Machine-learning estimates, not calculations

hexagonal NbAu2 (11-20) on top of trigonal MgBr2 (0001) | surrogate r2SCAN+rVV10 (remark: this method failed a lab check: work of separation) | work of separation W_sep: 0.4 J/m2
R-3m PdCoO2(01-12) on C2/m BiSe2(100) | surrogate r2SCAN+rVV10 (remark: this method failed a lab check: work of separation) | work of separation W_sep: 1.1 J/m2
tetragonal TiAl (001) on top of cubic C (111) | surrogate r2SCAN+rVV10 (remark: this method failed a lab check: work of separation) | work of separation W_sep: 7.1 J/m2
CsCl-type TiRe (100) on top of cubic Nb3Pt (110) | surrogate r2SCAN+rVV10 | work of separation W_sep: 5.5 J/m2
α-Al (111) on top of cubic YPd3 (111) | surrogate r2SCAN+rVV10 | work of separation W_sep: 3.4 J/m2
interface between Os (0001) and RhSi (110) | surrogate r2SCAN+rVV10 (remark: this method has passed no lab check, and failed one on pairs that react) | work of separation W_sep: 3.9 J/m2
Pm-3m ScRh3(111) on Im-3m Cr(100) | surrogate r2SCAN+rVV10 | work of separation W_sep: 3.9 J/m2
inverse perovskite Ti3InN (111) on top of orthorhombic Ir2Si (001) | surrogate r2SCAN+rVV10 | work of separation W_sep: 4.6 J/m2
Pmmn Cu3Sn(100) on Pnma SrCaSi(001) | surrogate r2SCAN+rVV10 (remark: this method failed a lab check: work of separation) | work of separation W_sep: 1.5 J/m2
R-3m PtTe(0001) on P4/mmm FePt(001) | surrogate r2SCAN+rVV10 | work of separation W_sep: 2.2 J/m2
cubic LaH2 (111) on top of α-GaGeTe (0001) | surrogate r2SCAN+rVV10 (remark: this method failed a lab check: work of separation) | work of separation W_sep: 1 J/m2
tetragonal TiAl3 (101) on top of cubic SrTiO3 (100) | surrogate r2SCAN+rVV10 (remark: this method failed a lab check: work of separation) | work of separation W_sep: 2 J/m2
NaCl-type HgPo (100) on top of hexagonal BeO (10-10) | surrogate r2SCAN+rVV10 (remark: this method failed a lab check: work of separation) | work of separation W_sep: 0.4 J/m2
eulytine-type Bi4Ge3O12 (110) on top of cubic CeO2 (110) | surrogate r2SCAN+rVV10 | work of separation W_sep: 1.3 J/m2
anti-ThCr2Si2-type Gd2BiO2 (101) on top of tetragonal Nb5Te4 (110) | surrogate r2SCAN+rVV10 | work of separation W_sep: 0.9 J/m2
Cmcm CaAg(111) on P42/nmc HfO2(101) | surrogate r2SCAN+rVV10 (remark: this method failed a lab check: work of separation) | work of separation W_sep: 1.1 J/m2